monoclinic niobium vanadium cadmium oxide NbVCd3O8 (P21, No. 4)
functional: ML-r²SCAN+U
hole mass: 4 m_e

TiTe2 (0001) on InF3 (0001)
functional: ML-r²SCAN+rVV10 with HSE06 band edges
remark: this method failed a lab check
electron barrier: 1.2 eV

triclinic Sc7Ti22TaW3N33 (001) surface (P1, No. 1)
functional: ML-DFT-r2SCAN
surface energy: 1.6 J/m²

triclinic Fr2GdTlTe5S2 (P-1, No. 2)
functional: ML-r²SCAN and r²SCAN+rVV10
electronic permittivity: 7.7